{"formula": "SbAsO3", "sg": "P2_1/c", "case": "substitutional tin on the antimony site", "xc": "ML-DD-RSH-CAM", "remark": "further charges may be stable", "(+/0) donor level above the valence band [eV]": 1.7}
{"formula": "InxGa1−xAs (x = 0.125)/In0.8125Al0.125Ga0.0625P heterojunction grown on InP(001)", "xc": "ML-HSE06+SOC", "remark": "this method failed a lab check", "valence band lineup (first layer measured from the second layer) [eV]": 0.6}
{"formula": "Ca2Au5Ga2", "sg": "P4/mmm", "xc": "ML-r2SCAN", "G-modulus [GPa]": 22}
{"formula": "trigonal Cs2PtC2 (10-10) with a tetragonal magnesium fluoride (110) overlayer", "xc": "ML-r2SCAN+rVV10 with HSE06 band edges", "valence band lineup (film measured from the substrate) [eV]": -7.2}
{"formula": "CuAl2O3(OH)", "sg": "P1", "xc": "ML-r2SCAN", "bulk modulus [GPa]": 132}
{"formula": "SrLa5Mg7Zn10", "sg": "P-3m1", "xc": "ML-r2SCAN", "predicted electronic band gap [eV]": 0.0}
{"formula": "FeCoAu2", "sg": "I4/mmm", "case": "one cobalt and one gold atom with their lattice sites swapped, charge: 0", "xc": "ML-r2SCAN", "energy cost of swapping two nearby atoms [eV]": 0.3}
{"formula": "ZnAl2Se3Te", "sg": "P1", "xc": "ML-r2SCAN", "G-modulus [GPa]": 25}
{"formula": "1L antimonene on an iron (100) electrode", "xc": "ML-r2SCAN+rVV10", "energy per unit area to separate the interface into unrelaxed slabs [J/m2]": 2.7}
{"formula": "InAs1−xPx (x = 0.375)/InxGa1−xP (x = 0.75) heterojunction grown on GaAs(001)", "xc": "ML-HSE06+SOC", "remark": "this method failed a lab check", "conduction band lineup (second layer measured from the first layer) [eV]": 0.4}
{"formula": "AgHg2BS4", "sg": "I-42m", "case": "Ag migration by the vacancy mechanism, charge: 1, path: the easiest", "xc": "ML-HSE06 on a learned potential's paths", "E_mig [eV]": 0.7}
{"formula": "orthorhombic dinickel silicide (001) on a cubic potassium antimonide (110) substrate, lattice match 2", "xc": "ML-r2SCAN+rVV10", "remark": "this method failed a lab check", "ideal work of separation (W_sep) [J/m2]": 1.4}